Estimates, from a fitted model

For each compound: ML-estimated formation enthalpy [eV/atom]; ML-estimated modulus of elasticity [gigapascals]; ML-estimated bulk modulus B [gigapascals]
Cs1 Mo1 O3: -2.1, 79, 59
C6 Cu1: 0.33, 164, 118
BP3O9: -2.4, 84, 44.4
In1 Ir1 (Pm3̄m): -0.19, 132, 188
HfTi2O6: -3.4, 238, 177
AlAs₀.₉₇N₀.₀₃: -0.59, 105, 76
Al3 V5: -0.24, 182, 144
Hf5Bi3: -0.41, 106, 99
HoZn6S6Cl3: -1.3, 59, 46.3
Cd3 F14 Pb2: -2.2, 45.1, 36.3
Au1 I3: -0.06, 18.5, 13.0
Na6 Te11: -0.53, 21.3, 17.3
Hg5 Y1: -0.32, 54, 63
I1 O1 Tb1: -3.0, 58, 40.7
Lu1 Pt5: -0.56, 232, 208
I41md K8TeN2: -0.36, 20.6, 16.9